According to ML-r2SCAN+rVV10, a neutral Te vacancy in Cs2In2P2Te (P63/mmc) (Te-rich) has a ΔEf of 2.6 eV.

At the ML-r²SCAN level, the point defect v_Mn× in Zr4MnNbRh2O5 (R-3m) (at the Mn-rich extreme) shows a ΔEf of 0.6 eV.

According to ML-r²SCAN, the point defect v_Zn× in Mn4Zn5Ga (P4/m) (at the Zn-rich extreme) has a ΔEf of 1.0 eV.

According to ML-r2SCAN+rVV10, the point defect v_Al× in InAl2Sb3 (P-4m2) (at the Al-rich extreme) has a ΔEf of 2.8 eV.

According to ML-r²SCAN, the point defect v_As× in NaCl-type GeAs (at the As-rich extreme) has a ΔEf of 0.9 eV.

At the ML-r2SCAN+U level, the point defect v_Np× in Np4CuPdO7 (C2/c) (at the Np-rich extreme) shows a ΔEf of 5.4 eV.

At the ML-r2SCANh level, the point defect v_O× in Cs2GeO3 (C2/m) (at the O-rich extreme) shows a ΔEf of 3.6 eV.

At the ML-r2SCAN+rVV10 level, the point defect v_H× in C6H20BGaO (P-1) (at the H-rich extreme) shows a ΔEf of 1.6 eV.

According to ML-r²SCAN, the point defect v_Co× in Y2Mg4CoNi6P4Ir5 (P-4m2) (at the Co-rich extreme) has a ΔEf of 0.4 eV.

At the ML-r²SCAN level, the point defect v_Sn× in SrCaSn2O6 (R3) (at the Sn-rich extreme) shows a ΔEf of 10.2 eV.

At the ML-r²SCAN level, a neutral N vacancy in Pt4SeN3 (Pm-3m) (N-rich) shows a ΔEf of -0.3 eV.

According to ML-r²SCAN, the point defect v_Co× in La12Co5Sn (Immm) (at the Co-rich extreme) has a ΔEf of 0.2 eV.